{"formula": "a-Ta61Ge6S33 (at.%)", "xc": "ML-r²SCAN with HSE06's shift", "remark": "a learned potential made the glass; this method failed a lab check", "estimated optical band gap (Tauc) [eV]": 2.74}
{"formula": "P42/mnm MgF2(101) on P-4m2 HgCdTe2(112) [zincblende (110)]", "xc": "ML-r²SCAN+rVV10 with HSE06 band edges", "Ev(film) - Ev(substrate) [eV]": -5.38}